ML-r2SCAN with HSE06 band edges predicts that diamond(110) covered by VAu2 (remark: this method failed a lab check) has a φBn of 4.08 eV.

an ML model of a dielectric-dependent hybrid+SOC predicts that the K0.5Na0.5SbO3–KNbO3 heterointerface on a (001) LaAlO3 substrate (remark: this method failed a lab check) has a hole barrier from the first layer into the second layer of -0.68 eV.

ML-r2SCAN+D3 gives amorphous As37Ge8Ga9Te46 (remark: a learned potential made the glass) an energy of formation (E_form) of 0.03 eV atom⁻¹.

ML-DFT (r2SCAN) gives InNd2N3 [Pnma] an εs of 39.7.